# A fitted model's guesses (not first-principles results)

[ML-r2SCAN meta-GGA] Mg in Ag at 900 K: free energy of segregation to grain boundaries = -0.1 eV
[an ML model of the study of adsorption in HSE06 (starting from r²SCAN's structures)] NiPd5As4 in C2/m, (1 0 0)-oriented surface: adsorption energy of CO by HSE06 = -0.7 eV
[ML-r2SCAN meta-GGA] CeNd2Os2 in Immm (remark: 4f levels left out): estimated band gap = 0.0 eV
[ML-r²SCAN+rVV10] a-Al0.51Hf0.35Zr0.14O1.143N0.402 (remark: a learned potential made the glass): formation energy = -2.9 eV/atom